## TaAu₂CuSe₄ [P4̄2m], (001) surface plane
ML-r2SCAN results
ionization potential: 4.61 eV

## Se₂Ta₄O₁₁ [C2/c], (101̄) surface plane
ML-r2SCAN+U results
ionization potential: 6.47 eV

## CdZn₂MgS₄ [Pnma], (301) surface plane
ML-r2SCAN results
ionization potential: 6.42 eV

## 12R-Mn₃CeBa₄O₁₂, (011̄2) surface plane
ML-r2SCAN results
ionization potential: 4.25 eV